Predictions of a model fitted to DFT for known or invented materials (not calculations):

## rhombohedral MgMnTe₂ (space group R3̄m, #166), (011̄8) face
ML-r2SCAN meta-GGA results
ionisation energy: 4.8 eV

## monoclinic BaGa₂Te₄ (space group P2/m, #10), (012) face
ML-r²SCAN+rVV10 results
ionisation energy: 5.3 eV

## monoclinic TlGeSe₃ (space group P2₁/c, #14), (100) face
ML-r2SCAN meta-GGA results
ionisation energy: 5.5 eV

## orthorhombic CsH₂AsO₂ (space group Amm2, #38), (111) face
ML-r2SCAN meta-GGA results
ionisation energy: 5.1 eV

## monoclinic SrMg₃Ta₂Au₂O₁₂ (space group Cm, #8), (120) face
ML-r²SCAN+rVV10 results
ionisation energy: 6.3 eV

## hexagonal Sr₃NiRu₂O₉ (space group P6₃/mmc, #194), (101̄0) face
ML-r2SCAN meta-GGA results
ionisation energy: 4.2 eV

## tetragonal SrHfN₂ (space group P4/nmm, #129), (001) face
ML-DFT (PBEsol) results
ionisation energy: 2.6 eV

## monoclinic Bi₇H₂₁C₁₆O₃₄ (space group Cm, #8), (101̄) face
ML-r²SCAN+rVV10 results
ionisation energy: 6.3 eV

## orthorhombic ScTa₃N₆ (space group Pmc2₁, #26), (010) face
ML-r2SCAN meta-GGA results
ionisation energy: 6.0 eV

## YBi7Au8O24 (space group Pm), (20-1) surface
ML-r2SCAN meta-GGA results
ionisation energy: 5.7 eV

## trirutile LiNbWO₆, (101) face
ML-r2SCAN meta-GGA results
ionisation energy: 7.7 eV

## monoclinic Sr₂In₂SnS₇ (space group P2₁/m, #11), (101̄) face
ML-r2SCAN meta-GGA results
ionisation energy: 5.6 eV

## monoclinic ZnHfO₃ (space group P2₁, #4), (102) face
ML-r2SCAN meta-GGA results
ionisation energy: 6.5 eV

## tetragonal TiGe₆O₈ (space group I4̄, #82), (100) face
ML-r²SCAN+rVV10 results
ionisation energy: 5.6 eV

## orthorhombic BeIn₂HfN₄ (space group Pmn2₁, #31), (110) face
ML-r²SCAN+rVV10 results
ionisation energy: 5.4 eV

## orthorhombic Mg(OH)₂ (space group P2₁2₁2₁, #19), (101) face
ML-r²SCAN+rVV10 results
ionisation energy: 5.8 eV

## monoclinic Ba₂AlPN₄ (space group P2₁/m, #11), (101̄) face
ML-r2SCAN meta-GGA results
ionisation energy: 1.8 eV

## orthorhombic CaInAlS₄ (space group Cmcm, #63), (100) face
ML-r²SCAN+rVV10 results
ionisation energy: 6.6 eV

## rhombohedral C₆H₅ON₂Cl (space group R3m, #160), (213̄1) face
ML-r2SCAN meta-GGA results
ionisation energy: 5.9 eV

## orthorhombic Y(SeH)Se (space group Pmn2₁, #31), (010) face
ML-r2SCAN meta-GGA results
ionisation energy: 5.7 eV

## Pb3BeO4 (space group P213), (110) surface
ML-r2SCAN meta-GGA results
ionisation energy: 5.2 eV

## cubic CsNaCl₂ (space group P2₁3, #198), (110) face
ML-r²SCAN+rVV10 results
ionisation energy: 6.1 eV

## trigonal WSeO (space group P321, #150), (0001) face
ML-r²SCAN+rVV10 results
ionisation energy: 5.6 eV

## monoclinic TiO(SO₃) (space group P2₁/c, #14), (100) face
ML-r2SCAN meta-GGA results
ionisation energy: 7.4 eV

## monoclinic Cu₂ZnGeSe₂S₂ (space group C2, #5), (203̄) face
ML-r2SCAN meta-GGA results
ionisation energy: 5.4 eV

## SrTe (space group Ama2), (010) surface
ML-r²SCAN+rVV10 results
ionisation energy: 4.6 eV

## tetragonal DyOCl (space group P4/nmm, #129), (001) face
ML-r2SCAN meta-GGA results
remark: 4f levels left out
ionisation energy: 7.9 eV

## orthorhombic Li₅BiO (space group P2₁2₁2₁, #19), (011) face
ML-r2SCAN meta-GGA results
ionisation energy: 3.1 eV

## monoclinic Na₂CdGeO₄ (space group Pc, #7), (100) face
ML-r2SCAN meta-GGA results
ionisation energy: 5.6 eV

## monoclinic Bi₂(SeO₄)(SeO₃)₂ (space group C2/c, #15), (301) face
ML-r2SCAN meta-GGA results
ionisation energy: 6.8 eV

## RbYMgTe3 (space group Cmcm), (010) surface
ML-r²SCAN+rVV10 results
ionisation energy: 3.5 eV

## triclinic BaAg₂SeS (space group P1̄, #2), (010) face
ML-r2SCAN meta-GGA results
ionisation energy: 4.7 eV